Estimates, from a fitted model

Columns: ML-estimated volume per atom V₀ [Å³]; ML-estimated bulk modulus [GPa]; ML-estimated linear thermal expansion coefficient [10⁻⁶/K]; ML-estimated melting temperature T_m [K]; ML-estimated thermal conductivity [W/(cm K)]
CsAlI4O12 is 16.40, 27, 27.3, 771, 0.0096
Sm6W10O39 is 14.81, 68, 7.2, 1460, 0.0203
Zn0.7Hg0.3S is 21.2, 71, 6.7, 1460, 0.0178
Rb2PtHo2 is 37.8, 21, 24.4, 1136, 0.091
GdOs2Si2 is 16.74, 160, 8.0, 2341, 0.222
ScH3Ti3O6 is 9.38, 120, 11.7, 1491, 0.0265
KV3Cd3O11 is 14.01, 90, 8.5, 1250, 0.0190
KSbP6Se11 is 26.9, 19, 21.3, 710, 0.0093
NbNaSe4 is 25.3, 26, 22.4, 910, 0.0121
Rb2Na2Gd4Nb2S13 is 24.8, 41, 17.1, 1441, 0.0089
Sn3P3F2 is 20.7, 33, 16.3, 809, 0.054
RbK2MoF6 is 18.11, 37, 25.5, 1076, 0.0141
H6Ge3SSbN2 is 15.46, 15, 19.1, 554, 0.0214
Rb3Ga2F9 is 15.71, 32, 25.4, 948, 0.0213
Bi4Cl2O5 is 18.63, 44, 17.4, 1039, 0.0114
Pt0.92Ni0.08 is 14.75, 280, 9.6, 1831, 0.53